# Estimates from a network trained on simulations (not calculations)

Calculations on BInS3 (Cc) with ML-r²SCAN+rVV10 yield a shear modulus of 21.4 GPa.

Calculations on C9H10ClVO (P-1) with ML-r²SCAN+rVV10 yield a shear modulus of 5.7 GPa.

Calculations on MnFeB6 (Cm) with ML-r²SCAN yield a shear modulus of 223 GPa.

With ML-r²SCAN+rVV10, we obtain for CsZnBeAlSe4 (Pc) a shear modulus of 21.6 GPa.